# ML estimates for known or invented materials

With ML-r2SCAN shifted to the HSE06 gap, we obtain for Pb2UO5 (P2_1/c, #14) an α_dir(589 nm) of 0.0 per μm. With ML-r2SCAN, we obtain for GdNbO4 (gadolinium niobate) (I4_1/amd, #141) a c-axis electron effective mass of 1.01 m₀. Calculations on Sc3As3Au2 (P2_13, #198) with ML-r2SCAN yield a volume-normalized absorption cross section of a small nanosphere in water (400–700 nm) of 11.7 μm²/μm³. Calculations on Pr2NiN3 (Immm, #71) with ML-r2SCAN yield a Debye characteristic temperature of 489 K. Calculations on La8Zn4At7Au21 (Pmm2, #25) with ML-r2SCAN yield a −ε′/ε″ (633 nm) of 0.15. With ML-r2SCAN+rVV10, we obtain for NiAl2S4 (P-3m1, #164) (at 300 K) a median speed of heat-carrying phonons of 3.25 km/s. With ML-r2SCAN, we obtain for AuSn5 (Cmmm, #65) a reflectance at the dip minimum of 79.3 %. With ML-r2SCAN, we obtain for BaAl2B2 (P-3m1, #164) an elastic modulus c13 of 29 GPa. With ML-r2SCAN+U, we obtain for Rb3Dy14Co2Br43 (Immm, #71) (remark: 4f moments left out) an energy change from FM to the most stable non-FM ordering of 0 meV per magnetic atom. With ML-r2SCAN, we obtain for Zr6Fe23 (Fm-3m, #225) a lattice vibrational free energy at 1000 K of -340 meV atom⁻¹. With ML-r2SCAN, we obtain for Nb3S4 (P6_3/m, #176) (remark: probably metallic, and in good metals electrons carry most of the heat) a κ_min of 0.95 W/m-K. Calculations on Al2O3(01-12) (R-3c) on a TiN(100) (Fm-3m) substrate with ML-r2SCAN+rVV10 yield a shortest interfacial contact distance of 2.01 Å. With ML-r2SCAN with spin–orbit coupling, we obtain for Zr3Te2Se8 (P-1, #2) a spin-splitting parameter α of the conduction band of 0.0000 eV Å. With ML-r2SCAN, we obtain for Hf3Cu10Pt3 (I4/mmm, #139) a bulk modulus divided by modulus of rigidity of 2.76. With ML-HSE06, we obtain for NdAsO3 (P21/m) an optical birefringence of 0.091. Calculations on U3Ru2B5 (I4/mmm, #139) with ML-r2SCAN yield an elastic modulus c13 of 115 GPa. With ML-r2SCAN, we obtain for TiNiAuSi2 (I-4m2, #119) a DOS at EF with SOC of 0.400 per eV per atom. Calculations on BiCrBPTe6 (R3, #146) with ML-r2SCAN+rVV10 and r2SCAN yield a maximum squared thickness-shear coupling factor of 1.0 %. With ML-r2SCAN, we obtain for W5Mo4Au (P4/mmm, #123) an interband ε2 at 2 eV of 28.7. Calculations on Ir11Pt2CdSn12Sb2 (R-3m, #166) with ML-r2SCAN yield an electronic DOS g(EF) of 0.353 per eV per atom. With ML-r2SCAN, we obtain for Ti2Mn5Nb4Ag (P4/nmm) a centroid of the phonon DOS of 180 cm⁻¹. Calculations on P4/nmm LaSF(001) on R-3c Al6Ge5(10-11) with ML-r2SCAN+rVV10 yield an interface dipole of -0.12 eV. Calculations on HfO(C2O4) (Pnma, #62) (at 300 K) with ML-r2SCAN yield a volumetric specific heat at constant volume of 2.03 MJ/(m³ K). With ML-r2SCAN, we obtain for Ti5Ta2Pd (Fmm2, #42) a volume-normalized absorption cross section of a small nanosphere in water (700–1350 nm) of 4.10 μm²/μm³. With ML-r2SCAN+rVV10 with HSE06 band edges, we obtain for a H interstitial defect (H_i) in Ge5TeS9 (P-4, #81) (in the growth that favours it most) (remark: further charges may be stable) a formation energy E_f of the defect with charge 0 for a Fermi level at the top of the valence band of 1.59 eV. Calculations on a Cd antisite on the Te site (CdTe) in Cd3BeTe4 (P-43m, #215) with ML-r2SCAN+rVV10 with HSE06 band edges (remark: further charges may be stable) yield a (-/0) charge transition level below the CBM of 0.49 eV. Calculations on Y3Nb2 (Immm, #71) with ML-r2SCAN yield an interband ε2 at 5 eV of 6.04. With ML-r2SCAN, we obtain for MgIr2Ga3 (Cmcm) a reflectance (λ = 550 nm) of 46.7 %. Calculations on Bi4ZnS7 (P-3m1, #164) with ML-r2SCAN+rVV10 yield a lattice vibrational free energy at 50 K of 27.1 meV atom⁻¹. With ML-r2SCAN+U, we obtain for LaV3Se9 (Cc) a magnon bandwidth W of 31 meV. Calculations on KSr2SmGeSe6 (C2/m, #12) with ML-r2SCAN+rVV10 shifted to the HSE06 gap yield a long-wavelength limit of the optical refractive index n∞ of 2.29. With ML-r2SCAN, we obtain for CoPd5Zn4 (P4/mmm, #123) a reflectance (λ = 450 nm) of 52.4 %.